Rough figures, taken from calculations and perturbed at random

- ferroelectric orthorhombic hafnium dioxide, complex formed by an oxygen-site vacancy and a scandium dopant on a hafnium site: approximate HSE06 hybrid DFT E(0/−1) - E_VBM 4.48 eV
- indium(III) phosphide, antimony interstitial migration, charge state +1: approximate HSE06 hybrid DFT energy barrier for three-dimensional migration 1.45 eV
- alpha-aluminium oxide, complex formed by a lanthanum dopant on an aluminum site and a carbon dopant on an aluminum site: approximate HSE06 hybrid DFT E_b (isolated defects minus complex) for (C_Al-La_Al)⁺¹ from C_Al⁺¹ + La_Al⁰ 1.23 eV
- low quartz (silicon dioxide), complex formed by interstitial oxygen and a hafnium dopant on a silicon site: approximate HSE06 hybrid DFT E(0/−1) - E_VBM 3.68 eV